compound, space group, theory, static k value
Ca11LaCd2RhO16, "P3, trigonal", ML-DFT-r2SCAN, 17
Na3SnF7, Cm, ML-DFT-r2SCAN, 5.7